Estimates for ideal, clean interfaces

| Formula | Theory | Remark | Interfacial work of separation [J m⁻²] |
|---|---|---|---|
| Sc(0001)–TaN(001) (rock salt type) interface | ML-predicted r2SCAN+rVV10 | this method has passed no lab check, and failed one on pairs that react | 3.17 |
| Hf5Ge3(10-10)/Nb3Si2(110) | ML-predicted r2SCAN+rVV10 | - | 4.2 |
| AlO2H(100)/BaZrN2(001) | ML-predicted r2SCAN+rVV10 | - | 0.7 |
| Zr5Te4(100)/Ru5Si3(010) | ML-predicted r2SCAN+rVV10 | - | 2.14 |